Machine-learning estimates, not calculations

According to surrogate r2SCAN, interstitially diffusing Te [+6] in In2O3 [Ia-3] (bixbyite) has a rate-limiting migration barrier of 2.24 eV. According to ML-predicted HSE06, the Nb_Al-Li_i complex in θ-Al2O3 has a binding energy at E_F = the valence band's top of -0.94 eV. According to ML-predicted HSE06, a Cr_i interstitial paired with a nickel atom at an interstitial site in zinc-blende GaAs has a fixed-charge binding energy (q = +1) of 0.31 eV. According to ML-r2SCAN, interstitially diffusing Sb, q = +1 in bulk 2H-MoS2 has a long-range migration barrier of 0.93 eV.